Predictions of a model fitted to DFT for possibly hypothetical materials (not calculations).

Q: What does ML-r2SCAN+rVV10 give for Li6InN3 in #12 (evaluated at temperature T = 300 K)?
A: The phonon frequency below which 90% of the heat is carried is 249 cm⁻¹.